Properties predicted by machine learning.

crystal & symmetry & case & method & remark & result \\
\hline
Na$_{6}$SeS$_{5}$ (11$\bar{2}$0) surface & P321, no. 150 & - & ML-r²SCAN+rVV10 & - & γ$_{surf}$ 0.44 J m⁻² \\
Ba(110) on a B-terminated TiB$_{2}$(0001) (aluminium diboride structure) substrate & - & - & ML-r²SCAN+rVV10 & this method failed a lab check & interface separation energy 3.16 J m⁻² \\
Ca7Cu17O24 & Pm & - & ML-PBE0 & - & predicted bandgap energy 3.18 eV \\
a-CaO–La$_{2}$O$_{3}$ (95.3 mol% CaO, 4.7 mol% La$_{2}$O$_{3}$) & - & - & ML-r²SCAN+rVV10 & a learned potential made the glass & formation energy per atom (E$_{form}$) -2.99 eV atom⁻¹ \\
Nb$_{5}$Pd$_{2}$ & C2/c, no. 15 & - & ML-r2SCAN meta-GGA & - & electron-phonon resistivity at 300 K 94 micro-ohm cm \\
CuGeO3 & P21/c & - & ML-r²SCAN+U & without LO-TO splitting & top zone-centre optical mode 775 1/cm \\
Er2B4C & Immm & - & ML-r2SCAN meta-GGA & 4f levels left out & predicted bandgap energy 0.00 eV \\
NaLuSn$_{2}$S$_{6}$ & P$\bar{1}$, no. 2 & at 300 kelvin & ML-r2SCAN meta-GGA & - & monoisotopic lattice thermal conductivity 1.15 W m⁻¹ K⁻¹ \\